Calculated results with some random noise added

hafnium oxide (HfO2) (Pca2_1), N substitutional on O neighboring an Y substitutional on Hf
functional: approximate HSE06
binding energy (positive if they attract) (between neutral defects): 1.64 eV